# Predictions of a model fitted to DFT for known or invented materials

## tetragonal Sn(101) grown on tetragonal Y2BiO2(103), fit 4
ML-r2SCAN+rVV10 results
remark: this method failed a lab check
work of separation: 0.85 J/m²